Values estimated by a neural network for real and hypothetical materials:

| Compound | Theory | Remark | Young's modulus [GPa] |
|---|---|---|---|
| a-Si-Al-O-N (cation ratio Si:Al = 58:42, N/(N+O) = 0.66) | ML-r2SCAN+rVV10 | a learned potential made the glass | 204 |
| amorphous Hf84Y16 oxide | ML-r2SCAN+rVV10 | a learned potential made the glass | 145 |
| Al0.84Ge0.16Ox glass | ML-r2SCAN+rVV10 | a learned potential made the glass | 152 |
| B0.39Si0.31P0.25Li0.05Ox glass | ML-r2SCAN+rVV10 | a learned potential made the glass | 47 |
| La0.77Al0.14Zr0.06Hf0.03Ox glass | ML-r2SCAN+rVV10 | a learned potential made the glass | 86 |
| amorphous Zn69W14Si10Ge7 oxide | ML-r2SCAN+rVV10 | a learned potential made the glass | 75 |
| Te0.28Se0.27Nb0.23Ge0.22 glass | ML-r2SCAN+rVV10 | a learned potential made the glass | 35 |
| In0.48Sn0.26Si0.17Mg0.09Ox glass | ML-r2SCAN+rVV10 | a learned potential made the glass | 106 |
| Zr0.39Ti0.31Nb0.3Ox glass | ML-r2SCAN+rVV10 | a learned potential made the glass | 113 |
| amorphous Ge14S37Te49 | ML-r2SCAN+rVV10 | a learned potential made the glass | 17 |
| Ta0.58Mg0.42Ox glass | ML-r2SCAN+rVV10 | a learned potential made the glass | 107 |
| S0.77Se0.13As0.1 glass | ML-r2SCAN+rVV10 | a learned potential made the glass | 11 |
| Zn0.74W0.17In0.09Ox glass | ML-r2SCAN+rVV10 | a learned potential made the glass | 79 |
| amorphous Fe53Ti23Co24 | ML-r2SCAN meta-GGA | a learned potential made the glass; the modulus is about 15% above a fully relaxed glass's | 140 |
| Te0.55As0.32Se0.13 glass | ML-r2SCAN+rVV10 | a learned potential made the glass | 18 |
| glassy La0.75Ge0.17Ga0.08 | ML-r2SCAN+rVV10 | a learned potential made the glass | 35 |
| amorphous Ti50Co50 oxide | ML-r2SCAN+rVV10 | a learned potential made the glass | 117 |
| Te0.75Se0.17Ge0.08 glass | ML-r2SCAN+rVV10 | a learned potential made the glass | 18 |
| As0.42Ge0.31Te0.27 glass | ML-r2SCAN+rVV10 | a learned potential made the glass | 31 |
| amorphous B49As20Se31 | ML-r2SCAN+rVV10 | a learned potential made the glass | 65 |
| amorphous Si73Y17Ca10 oxynitride with 32% N | ML-r2SCAN+rVV10 | a learned potential made the glass | 113 |
| S0.56Sb0.4Se0.04 glass | ML-r2SCAN+rVV10 | a learned potential made the glass | 20 |
| amorphous Si36Al28Hf25Mg11 oxide | ML-r2SCAN+rVV10 | a learned potential made the glass | 108 |
| Te0.52Ge0.37Se0.11 glass | ML-r2SCAN+rVV10 | a learned potential made the glass | 23 |
| Se0.59Zr0.28Te0.09Ge0.04 glass | ML-r2SCAN+rVV10 | a learned potential made the glass | 36 |
| amorphous Te70Sb21Si9 oxide | ML-r2SCAN+rVV10 | a learned potential made the glass | 52 |
| zinc gallium oxynitride glass (Zn0.7Ga0.3O0.894N0.17) | ML-r2SCAN+rVV10 | a learned potential made the glass | 97 |
| glassy Ca0.82B0.18 | ML-r2SCAN meta-GGA | a learned potential made the glass; the modulus is about 15% above a fully relaxed glass's | 19 |
| Al0.39Si0.35Y0.26Ox glass | ML-r2SCAN+rVV10 | a learned potential made the glass | 102 |
| B0.68Ti0.23Ta0.09 glass | ML-r2SCAN meta-GGA | a learned potential made the glass; the modulus is about 15% above a fully relaxed glass's | 283 |
| glassy Fe0.66B0.21Ta0.13 | ML-r2SCAN meta-GGA | a learned potential made the glass; the modulus is about 15% above a fully relaxed glass's | 179 |
| Ba0.67Si0.13W0.1Ga0.1Ox glass | ML-r2SCAN+rVV10 | a learned potential made the glass | 44 |